A machine-learned model estimated all of the following values to approximate the stated functional; they are not calculations or measurements. Some random noise has been added.

The table lists the ML-r2SCAN segregation energy (negative when the best interface site is more stable than a site inside the semiconductor) for Co at an interstitial site at the Ge(001) face beneath a layer of PdIn (remark: an idealized interface) as -1.9 eV.
For Y on the Si sublattice directly beside Ag at an interstitial site in SiGe, ordered as zinc blende (the real alloy is random) (remark: all defects neutral), the ML-HSE06 defect-pair binding energy is about 2.71 eV.
Applied to Cr(110) bonded to La2O3(0001) (A-type sesquioxide structure) with a sheet density of 4.7e14 B atoms per cm² in between (remark: this method failed a lab check: a work of adhesion's change between two substrates), ML-r2SCAN+rVV10 gives the relaxed work of separation (cost per unit area of detaching the film, with the impurity on the more favourable face) as 1.92 J/m².
In the ML-r2SCAN description of the Zr_i defect at the interface of Co on Ge(110) (remark: an idealized interface), the segregation energy (best interface site versus semiconductor bulk, negative values favour pile-up) is -3.2 eV.
